compound  space group  system  theory  result
(011) OsScPb2O6 surface  Ima2  -  ML-r²SCAN  r2SCAN-calculated hydrogen adsorption energy ΔE_H -1.06 eV
(001) GaAsSeS2 surface  I-42d  -  ML-RPBE  ΔE_CO* (RPBE) -0.02 eV
(0001) Au2WTi3BN2 surface  P-3m1  -  ML-RPBE  ΔE_OOH* (RPBE) 4.45 eV
Sr3Mg2P10Rh20  C2/m  (10-1) surface  ML-BEEF-vdW, on RPBE's structures  S adsorption energy (BEEF-vdW) -1.91 eV
(30-1) KMn3Si12Ni9Pt surface  P21/m  -  ML-r²SCAN  ΔE_ads(NH3) at the r²SCAN level -1.00 eV
(110) TaZrCrO6 surface  P42nm  -  an ML model of the study of adsorption in HSE06 (starting from r²SCAN's structures)  HSE06-calculated nitrogen adsorption energy ΔE_N 1.49 eV
(102) Ni3Fe3Zn4Zr2 surface  I4/mmm  -  ML-r²SCAN  r2SCAN-calculated chlorine adsorption energy ΔE_Cl -2.53 eV
(120) RuLa2P surface  Amm2  -  ML-r²SCAN  r2SCAN-calculated oxygen adsorption energy ΔE_O -2.70 eV
(111) ScLaSrTe4 surface  P2/m  -  an ML model of the study of adsorption in HSE06+D4 (starting from r²SCAN's structures)  OH adsorption energy (HSE06+D4) -0.15 eV
(100) LaSi2 surface  Fd-3m  -  an ML model of the study of adsorption in HSE06+D4 (starting from r²SCAN's structures)  COOH adsorption energy (HSE06+D4) -1.55 eV
(112) Al2TaGe surface  I-4m2  -  ML-BEEF-vdW, on RPBE's structures  H adsorption energy (BEEF-vdW) -0.39 eV
Ba2RuPdGa6  R-3m  (01-12) surface  an ML model of the study of adsorption in HSE06 (starting from r²SCAN's structures)  HSE06-calculated oxygen adsorption energy ΔE_O -0.89 eV
LiYbPb  P-6m2  (0001) surface  an ML model of the study of adsorption in HSE06 (starting from r²SCAN's structures)  HSE06-calculated hydrogen adsorption energy ΔE_H -0.52 eV
(11-24) AcCaRbCl6 surface  P-31c  -  ML-RPBE  nitrogen adsorption energy calculated with the RPBE functional 2.42 eV
(31-1) FeSc2GeSi surface  C2/m  -  ML-RPBE  nitrogen adsorption energy calculated with the RPBE functional -1.38 eV
(10-11) CuGe6Se8 surface  R-3  -  ML-r²SCAN  ΔE_ads(OH) at the r²SCAN level 0.15 eV